Estimated by a model fitted to DFT

{"compound": "Pm-3m NiAl(110) on P4/nmm NdOCl(001)", "method": "ML-estimated r2SCAN+rVV10", "remark": "this method failed a lab check: work of separation", "work of separation [J/m²]": 0.26}
{"compound": "R-3m Bi(01-12) on Pnma BaCu2S2(001)", "method": "ML-estimated r2SCAN+rVV10", "remark": "this method failed a lab check: work of separation", "work of separation [J/m²]": 0.84}